Estimates, from a fitted model

For each compound: ML-estimated refractive index; ML-estimated ion-clamped dielectric constant
zirconium yttrium oxide Zr0.39Y0.61O1.893 is 2.02 4.14
DyAg2F6 is 1.58 2.57
K3Nb3Ag2N4O20 is 1.87 3.49
K2Y2B2TeO10 is 1.76 3.10
ordered K1.5Rb1.5AlF6 is 1.37 1.90
CaBr2O6 is 1.70 3.04
SrF2(H2O)2 is 1.48 2.26
Sr2InBrO3 is 1.94 3.75
Mg3Al2Ge3O12 is 1.78 3.10
gallium orthovanadate is 2.05 4.11
K0.9H0.1FeS2O8 is 1.69 2.94
Sr3Al2H12S12 is 1.94 3.78
KZnHCO4 is 1.58 2.54
Cu5Si4H2O12.88S1.12 is 1.80 3.09
Rb4YGaSiO7 is 1.70 2.85
Cs2CuH12Se2O14 (P21/c) is 1.52 2.33